# Learned estimates of DFT results for real and hypothetical materials (not first-principles results)

ML-r²SCAN and r²SCAN+rVV10 run on K2(OH)Br (P21/m) finished: electronic permittivity = 2.4
ML-r²SCAN run on bismuth orthoborate (P4/n) finished: electronic permittivity = 4.7
ML-r²SCAN and HSE06 run on Li6CuB4O10 (P-1) finished: electronic permittivity = 2.6
ML-r²SCAN run on CdSb2B2O7 (R32) finished: electronic permittivity = 4.1
ML-r²SCAN run on LiInSe2 (Fd-3m) finished: electronic permittivity by r2SCAN = 7.4
ML-r²SCAN+U and HSE06 run on CuMn(CO3)2 (C2/m) finished: electronic permittivity = 3.3
ML-r²SCAN run on Li2BaHfTe4 (I-42m) finished: electronic permittivity by r2SCAN = 5.9
ML-r²SCAN and r²SCAN+rVV10 run on Ge17Se2 (P21/m) finished: electronic permittivity = 16
ML-HSE06 run on Ba3La2Co2Ti3O15 (Cmmm) finished: electronic permittivity = 5.6
ML-r²SCAN run on Y5Os2O12 (C2/m) finished: electronic permittivity by r2SCAN = 5.6
ML-HSE06, on the structure from r²SCAN+U run on MgFe2Sb2O8(OH)2 (P21/c) finished: electronic permittivity in HSE06 = 3.8
ML-r²SCAN run on Si27As4 (I-43m) finished: electronic permittivity by r2SCAN = 12
ML-r²SCAN run on SrMg6Al6B2Sb2O22 (P2221) finished: electronic permittivity = 3.3
ML-r²SCAN run on Sr3MgSb2Te9 (P63/mmc) finished: electronic permittivity = 12
ML-HSE06 run on Sr3Fe2NiO6F2 (Immm) finished: electronic permittivity = 4.0
ML-r²SCAN run on Sc18Al6Te3WO48 (P21/c) finished: electronic permittivity = 4.3